Machine-learning estimates, not calculations

* wurtzite ZnO [P63mc], Mg on Zn's site next to interstitial C: estimated HSE06 association energy for Mg_Zn (q = 0) + C_i (q = 0) -> (Mg_Zn–C_i) (q = 0) (positive means attraction) 0.11 eV
* m-hafnia, complex of lutetium incorporated on the hafnium sublattice and magnesium incorporated on the hafnium sublattice: estimated HSE06 association energy for neutral defects (positive means attraction) 0.86 eV
* silicon (Si), complex of copper at an interstitial site and manganese at an interstitial site: ML-HSE06 association energy for neutral defects (positive means attraction) 0.87 eV
* gallium(III) nitride (GaN), complex of sodium incorporated on the gallium sublattice and sulfur incorporated on the nitrogen sublattice: ML-predicted HSE06 association energy for Na_Ga (q = -1) + S_N (q = +1) -> (Na_Ga–S_N) (q = 0) (positive means attraction) 0.95 eV
* c-indium(III) oxide, complex of lithium incorporated on the indium sublattice and the oxygen self-interstitial: surrogate HSE06 association energy for EF at the CBM (positive means attraction) 0.38 eV
* m-zirconium dioxide, complex of niobium incorporated on the zirconium sublattice and cobalt at an interstitial site: surrogate HSE06 association energy for Nb_Zr (q = +1) + Co_i (q = +2) -> (Nb_Zr–Co_i) (q = +3) (positive means attraction) -0.3 eV
* zinc(II) selenide (ZnSe), complex of indium incorporated on the zinc sublattice and cobalt at an interstitial site: estimated HSE06 association energy for In_Zn (q = +1) + Co_i (q = +1) -> (In_Zn–Co_i) (q = +2) (positive means attraction) -0.39 eV
* rutile SnO2 [P42/mnm], Cu on Sn's site next to interstitial Cr: ML-HSE06 association energy for Cu_Sn (q = -2) + Cr_i (q = +2) -> (Cu_Sn–Cr_i) (q = 0) (positive means attraction) 4.04 eV
* bixbyite scandia, complex of magnesium incorporated on the scandium sublattice and a vacant scandium site: ML-predicted HSE06 association energy for Mg_Sc (q = -1) + Vac_Sc (q = -1) -> (Mg_Sc–Vac_Sc) (q = -2) (positive means attraction) 0.31 eV
* beta-Ga2O3 [C2/m], C on O's site next to interstitial O: ML-estimated HSE06 association energy for C_O (q = +4) + O_i (q = 0) -> (C_O–O_i) (q = +4) (positive means attraction) 2.53 eV
* cubic yttria [Ia-3], complex of silicon incorporated on the yttrium sublattice and lithium at an interstitial site: ML-estimated HSE06 association energy for Si_Y (q = +2) + Li_i (q = +1) -> (Si_Y–Li_i) (q = +3) (positive means attraction) 0.17 eV
* sinoite (disilicon dinitride oxide), complex of aluminum incorporated on the silicon sublattice and lithium incorporated on the silicon sublattice: ML-estimated HSE06 association energy for Al_Si (q = 0) + Li_Si (q = +1) -> (Al_Si–Li_Si) (q = +1) (positive means attraction) 1.07 eV
* HZO (HfZrO4) [Pc], complex of silver incorporated on the zirconium sublattice and a vacant zirconium site, ordered mixed crystal: surrogate HSE06 association energy for Ag_Zr (q = -3) + Vac_Zr (q = -4) -> (Ag_Zr–Vac_Zr) (q = -7) (positive means attraction) -1.18 eV
* rutile titania [P4_2/mnm], complex of barium incorporated on the titanium sublattice and fluorine incorporated on the oxygen sublattice: ML-estimated HSE06 association energy for neutral defects (positive means attraction) 2.47 eV
* zinc telluride (ZnTe), complex of indium incorporated on the zinc sublattice and rhenium incorporated on the zinc sublattice: ML-predicted HSE06 association energy for EF at the VBM (positive means attraction) -0.17 eV
* gallium antimonide (GaSb), complex of hafnium incorporated on the gallium sublattice and scandium incorporated on the gallium sublattice: ML-predicted HSE06 association energy for Hf_Ga (q = +1) + Sc_Ga (q = 0) -> (Hf_Ga–Sc_Ga) (q = +1) (positive means attraction) 0.04 eV
* indium(III) phosphide (InP), complex of magnesium incorporated on the indium sublattice and sodium at an interstitial site: ML-HSE06 association energy for EF at the VBM (positive means attraction) 0.39 eV
* alpha-aluminum oxide [R-3c], complex of tin incorporated on the aluminum sublattice and titanium incorporated on the aluminum sublattice: ML-HSE06 association energy for Sn_Al (q = 0) + Ti_Al (q = 0) -> (Sn_Al–Ti_Al) (q = 0) (positive means attraction) 0.56 eV
* 2H-tungsten disulphide, complex of boron incorporated on the tungsten sublattice and hydrogen at an interstitial site: surrogate HSE06 association energy for B_W (q = -2) + H_i (q = 0) -> (B_W–H_i) (q = -2) (positive means attraction) 2.42 eV
* tetragonal stannous oxide, complex of sodium incorporated on the tin sublattice and phosphorus incorporated on the tin sublattice: ML-predicted HSE06 association energy for EF at midgap (positive means attraction) 0.58 eV
* 4H-silicon carbide, complex of fluorine at an interstitial site and iron at an interstitial site: ML-HSE06 association energy for EF at midgap (positive means attraction) 0.97 eV
* beta-Si3N4 [P63/m], Sr on Si's site next to Ta on Si's site: ML-HSE06 association energy for Sr_Si (q = 0) + Ta_Si (q = +1) -> (Sr_Si–Ta_Si) (q = +1) (positive means attraction) 0.86 eV
* gallium(III) arsenide (GaAs), complex of gallium on the arsenic site and hafnium incorporated on the gallium sublattice: surrogate HSE06 association energy for Ga_As (q = -1) + Hf_Ga (q = +1) -> (Ga_As–Hf_Ga) (q = 0) (positive means attraction) 0.61 eV
* aluminum nitride (AlN), complex of oxygen incorporated on the nitrogen sublattice and oxygen incorporated on the nitrogen sublattice: ML-predicted HSE06 association energy for O_N (q = -1) + O_N (q = -1) -> (O_N–O_N) (q = -2) (positive means attraction) 0.33 eV